Surrogate-model predictions

V3Sb(110) with a PtCoO2(01-12) overlayer | ML-estimated r2SCAN+rVV10 | work of separation: 4.21 J/m²
KYS2(10-14) with a NiGe(101) overlayer | ML-estimated r2SCAN+rVV10 (remark: this method failed a lab check: work of separation) | work of separation: 1.08 J/m²
Tl(0001) on SiO2(100) (rutile structure) | ML-estimated r2SCAN+rVV10 (remark: this method failed a lab check: a work of adhesion's change between two substrates) | work of separation: 0.45 J/m²
LaNi2(100) with a Ho(10-10) overlayer | ML-estimated r2SCAN+rVV10 | work of separation: 2.75 J/m²
TlF(100) with a ScSb(100) overlayer | ML-estimated r2SCAN+rVV10 (remark: this method failed a lab check: work of separation) | work of separation: 0.36 J/m²
HfC(100) with a V2B3(010) overlayer | ML-estimated r2SCAN+rVV10 | work of separation: 3.82 J/m²
CuGaSe2(101) with a Ta(110) overlayer | ML-estimated r2SCAN+rVV10 (remark: this method failed a lab check: work of separation) | work of separation: 2.48 J/m²
MgSiAs2(100) with a TiB2(0001) overlayer | ML-estimated r2SCAN+rVV10 (remark: this method failed a lab check: work of separation) | work of separation: 3.72 J/m²
CaMg2As2(0001) with a Cu3Au(100) overlayer | ML-estimated r2SCAN+rVV10 (remark: this method failed a lab check: work of separation) | work of separation: 1.64 J/m²
RbCaF3(100) with a NbRu(110) overlayer | ML-estimated r2SCAN+rVV10 (remark: this method failed a lab check: work of separation) | work of separation: 1.18 J/m²
P-3m1 Ni2In3(01-11) on P4/mmm NbRu(101) | ML-estimated r2SCAN+rVV10 | work of separation: 3.04 J/m²
P63/mmc Mg(10-11) on Fm-3m Rb2Te(111) | ML-estimated r2SCAN+rVV10 (remark: this method failed a lab check: work of separation) | work of separation: 0.28 J/m²
cubic C(110) with a ScB2(10-11) overlayer | ML-estimated r2SCAN+rVV10 (remark: this method failed a lab check: work of separation) | work of separation: 3.94 J/m²
AcH2(110) with a ZrGe(001) overlayer | ML-estimated r2SCAN+rVV10 | work of separation: 1.31 J/m²
SrTe(100) with a Xe(100) overlayer | ML-estimated r2SCAN+rVV10 | work of separation: 0.13 J/m²
WC(10-11) with a SrSn2As2(0001) overlayer | ML-estimated r2SCAN+rVV10 | work of separation: 1.91 J/m²
LaYO3(100) with a ZnTe(110) overlayer | ML-estimated r2SCAN+rVV10 | work of separation: 1.16 J/m²
Tc(10-10) with a Ta2AlC(0001) overlayer | ML-estimated r2SCAN+rVV10 | work of separation: 5.94 J/m²
BaF2(111) with a t-ZrO2(101) overlayer | ML-estimated r2SCAN+rVV10 | work of separation: 1.12 J/m²
Rh(001) on RhSi(001) (FeSi structure) | ML-estimated r2SCAN+rVV10 (remark: this method has passed no lab check, and failed one on pairs that react) | work of separation: 4.05 J/m²
In2Ge2O7(110) with a Ni3Sn4(100) overlayer | ML-estimated r2SCAN+rVV10 (remark: this method failed a lab check: work of separation) | work of separation: 1.4 J/m²
BaS3(001) with a MoB(001) overlayer | ML-estimated r2SCAN+rVV10 (remark: this method failed a lab check: work of separation) | work of separation: 1.48 J/m²
LiO(11-20) with a HfB12(110) overlayer | ML-estimated r2SCAN+rVV10 (remark: this method failed a lab check: work of separation) | work of separation: 4.63 J/m²
Au(111) with a HfN(100) overlayer | ML-estimated r2SCAN+rVV10 | work of separation: 2.44 J/m²